Machine-learning estimates, not calculations

Task: estimate the surrogate r2SCAN+rVV10 result for an orthorhombic CrB(010)/cubic MgAl2O4(100) junction (remark: this method failed a lab check: work of separation).
Answer: ideal work of separation 2.5 J m⁻²

Task: estimate the surrogate r2SCAN+rVV10 result for Pnma HfSi(210) on Pm-3m TmAu(110).
Answer: ideal work of separation 2.4 J m⁻²

Q: What does surrogate r2SCAN+rVV10 give for a cubic NiMnSb(100)/cubic LaNi2(100) junction?
A: The ideal work of separation is 3 J m⁻².

Q: What does surrogate r2SCAN+rVV10 give for an orthorhombic SrSn(010)/hexagonal BeO(10-10) junction (remark: this method failed a lab check: work of separation)?
A: The ideal work of separation is 0.6 J m⁻².

Task: estimate the surrogate r2SCAN+rVV10 result for an α-Pt2Si(101)/hexagonal Cd(0001) junction.
Answer: ideal work of separation 2.1 J m⁻²

Task: estimate the surrogate r2SCAN+rVV10 result for a rock-salt LaBi(100)/cubic RuSi(100) junction (remark: this method failed a lab check: work of separation).
Answer: ideal work of separation 2.2 J m⁻²

Task: estimate the surrogate r2SCAN+rVV10 result for a fcc Pt(100)/tetragonal K2MgH4(001) junction (remark: this method failed a lab check: work of separation).
Answer: ideal work of separation 1.5 J m⁻²

Q: What does surrogate r2SCAN+rVV10 give for a MAX-phase Ti2GaN(10-11)/tetragonal TaO2(110) junction?
A: The ideal work of separation is 1.9 J m⁻².

Q: What does surrogate r2SCAN+rVV10 give for a hexagonal TiB2(0001)/orthorhombic PtSi(011) junction?
A: The ideal work of separation is 4.3 J m⁻².

Task: estimate the surrogate r2SCAN+rVV10 result for a trigonal Co2AlSi2(0001)/rhombohedral PdCoO2(01-12) junction.
Answer: ideal work of separation 2.3 J m⁻²

Task: estimate the surrogate r2SCAN+rVV10 result for Pm-3m SmRh(110) on Pnma Bi2S3(100) (remark: this method failed a lab check: work of separation).
Answer: ideal work of separation 1.9 J m⁻²

Q: What does surrogate r2SCAN+rVV10 give for a fcc Rh(111)/cubic AlAs(111)A junction (remark: this method failed a lab check: work of separation)?
A: The ideal work of separation is 2.7 J m⁻².

Q: What does surrogate r2SCAN+rVV10 give for Im-3m Ta(110) on P4/mbm YB4(100)?
A: The ideal work of separation is 3.1 J m⁻².

Task: estimate the surrogate r2SCAN+rVV10 result for the Si3N4(10−10) (α-silicon nitride structure)–Sr(001) interface (remark: this method failed its lab check).
Answer: ideal work of separation 2 J m⁻²

Q: What does surrogate r2SCAN+rVV10 give for a hexagonal TaB2(0001)/cubic PdCu3(111) junction?
A: The ideal work of separation is 4.4 J m⁻².

Task: estimate the surrogate r2SCAN+rVV10 result for Fm-3m LiI(100) on P4/nmm LaSF(001).
Answer: ideal work of separation 0.7 J m⁻²

Task: estimate the surrogate r2SCAN+rVV10 result for I4/mcm Mo5Si3(110) on R-3m RbTmO2(10-14) (remark: this method failed a lab check: work of separation).
Answer: ideal work of separation 1.5 J m⁻²

Q: What does surrogate r2SCAN+rVV10 give for a rhombohedral BaTiF6(01-12)/half-Heusler TmNiSb(110) junction?
A: The ideal work of separation is 1 J m⁻².

Q: What does surrogate r2SCAN+rVV10 give for a tetragonal Cu2CdSiTe4(110)/β-PbF2(110) junction?
A: The ideal work of separation is 0.5 J m⁻².

Q: What does surrogate r2SCAN+rVV10 give for a delafossite CuCrO2(1-102)/PbFCl-type NdOCl(001) junction?
A: The ideal work of separation is 0.5 J m⁻².

Task: estimate the surrogate r2SCAN+rVV10 result for an orthorhombic YGe(010)/monoclinic CuNbO3(110) junction (remark: this method failed a lab check: work of separation).
Answer: ideal work of separation 1.9 J m⁻²

Task: estimate the surrogate r2SCAN+rVV10 result for a bcc W(100)/tetragonal YSi2(101) junction.
Answer: ideal work of separation 4.5 J m⁻²

Task: estimate the surrogate r2SCAN+rVV10 result for a bcc Li(111)/L12 NbIr3(111) junction.
Answer: ideal work of separation 3 J m⁻²

Q: What does surrogate r2SCAN+rVV10 give for a tetragonal Pb2ZrTiO6(110) [perovskite (100)]/rhombohedral RbErO2(0001) junction?
A: The ideal work of separation is 0.4 J m⁻².

Q: What does surrogate r2SCAN+rVV10 give for a hexagonal Nb2GaC(0001)/tetragonal PrOBr(001) junction (remark: this method failed a lab check: work of separation)?
A: The ideal work of separation is 0.8 J m⁻².

Task: estimate the surrogate r2SCAN+rVV10 result for Fd-3m YRh2(110) on Pm-3m AuZn(110).
Answer: ideal work of separation 3.2 J m⁻²

Task: estimate the surrogate r2SCAN+rVV10 result for a monoclinic Ag2SiS3(001)/tetragonal Sr4As2O(001) junction.
Answer: ideal work of separation 0.9 J m⁻²

Task: estimate the surrogate r2SCAN+rVV10 result for a monoclinic Nb2Se(001)/fluorite CaF2(111) junction (remark: this method failed a lab check: work of separation).
Answer: ideal work of separation 0.6 J m⁻²

Q: What does surrogate r2SCAN+rVV10 give for a TiO2(110) [P42/mnm]/loellingite FeAs2(010) junction?
A: The ideal work of separation is 0.4 J m⁻².

Q: What does surrogate r2SCAN+rVV10 give for C2/m CoGe(001) on F-43m BN(100) (remark: this method failed a lab check: work of separation)?
A: The ideal work of separation is 3 J m⁻².

Q: What does surrogate r2SCAN+rVV10 give for a cubic ScPd3(111)/cubic Na2Se(110) junction (remark: this method failed a lab check: work of separation)?
A: The ideal work of separation is 1.2 J m⁻².

Q: What does surrogate r2SCAN+rVV10 give for an oP10-CrB4(100)/cubic InP(110) junction (remark: this method failed a lab check: work of separation)?
A: The ideal work of separation is 2.4 J m⁻².